Properties predicted by machine learning for materials that may not exist

When AlZn2AgSe2S2 (Cm, monoclinic) is calculated with ML-r2SCAN+rVV10, the average lattice thermal conductivity κL at room temperature without isotope scattering (Boltzmann transport equation, r2SCAN) is 2.12 W m⁻¹ K⁻¹.